In place of calculations or measurements, all entries below give a machine-learned model's estimate of what the named method would yield. Some random noise has been added.

For Mo_Ge–Ti_Ge in diamond-cubic germanium, we find the ML-estimated HSE06 E_bind (> 0 is attractive) for neutral defects to be 0.8 eV.
The ML-estimated HSE06 data give the interstitial binding energy (relative to the existing neutral cluster and a distant neutral interstitial, positive if bound) for the Ga3V complex in Si-I after capturing an extra Ti atom between lattice sites as about 2.09 eV.
As for the defect in diamond-cubic Ge (Fd-3m) made by adding a single vanadium interstitial to a monovacancy with three In substituted in its first shell (remark: all defects neutral), the binding energy of the added interstitial with ML-estimated HSE06 comes out at 1.9 eV.
For Si-site N complexed with a N interstitial defect (N_Si–N_i) in zinc-blende Si0.5Ge0.5 (modeled as an ordered alloy), the binding energy (positive if they attract) (between neutral defects) expected from ML-estimated HSE06 is 1.5 eV.
The table lists the ML-estimated HSE06 binding energy of the complex (> 0 is attractive) for neutral defects for an interstitial Ni atom neighboring an interstitial Ta atom (Ni_i–Ta_i) in zinc-blende SiGe (ordered arrangement of the alloy atoms) as about 1.2 eV.
The ML-estimated HSE06 data give the cluster binding energy (isolated neutral vacancy and dopants minus the neutral cluster) for a vacancy whose nearest neighbours include three As and one Sn in α-Ge as 5.0 eV.
Within ML-estimated HSE06, the binding energy of the complex (neutral defects, positive if bound) for In incorporated on the Ge sublattice paired with Ni incorporated on the Ge sublattice in zincblende SiGe (alloy in an ordered configuration) comes to 0.19 eV.
The ML-estimated HSE06 number for the binding energy (positive if they attract) (between neutral defects) of the (Pdᵢ + C_Si) complex in diamond cubic Si is 0.2 eV.
Note that the ML-estimated HSE06 pair binding energy for neutral defects (energy cost of separating the pair) for the beryllium-zinc pair (Be_Ge–Zn_i) in zinc blende Si0.5Ge0.5 (F-43m, ordered arrangement of the alloy atoms) is about 2.3 eV.
Density functional theory with ML-estimated HSE06 puts the incremental interstitial binding energy for Hf at an interstitial site attached to the dopant-decorated vacancy Ge2V in diamond cubic Si (remark: all defects neutral) at about 3.29 eV.
If you need the association energy for neutral defects (isolated defects minus complex) for the Hf–Na complex (Hf_i–Na_i) in Ge, ML-estimated HSE06 gives about 1.0 eV.
The ML-estimated HSE06 number for the binding energy (positive if they attract) (between neutral defects) of Be on Si's site next to Cr on Si's site in zinc-blende SiGe (F-43m, an ordered alloy) is about 0.45 eV.
The predicted pairing energy (neutral defects, isolated defects minus complex) for the C_i-Zn_i complex in zinc-blende SiGe (alloy in an ordered configuration), using ML-estimated HSE06, is 2.2 eV.
The ML-estimated HSE06 prediction for the pairing energy for neutral pair from neutral constituents (energy cost of separating the pair) of a bromine substitutional adjacent to a tin substitutional (BrSi–SnSi) in silicon-I is about 0.37 eV.
The predicted interstitial trapping energy for α-germanium containing Zn at an interstitial site attached to a vacancy with two P on neighbouring lattice sites (remark: all defects neutral), using ML-estimated HSE06, is 4.89 eV.
Method: ML-estimated HSE06; property: complex binding energy for neutral defects (positive means attraction); structure: substitutional Be on the Si site complexed with W at an interstitial site in zinc blende Si0.5Ge0.5 (F-43m, cubic, ordered arrangement of the alloy atoms); value: 1.87 eV.
The ML-estimated HSE06 value of the complex binding energy (positive = bound) for neutral defects for an Ag-for-Si substitution neighboring a Ga-for-Si substitution (Ag_Si–Ga_Si) in zinc-blende SiGe (ordered arrangement of the alloy atoms) is about 0.3 eV.
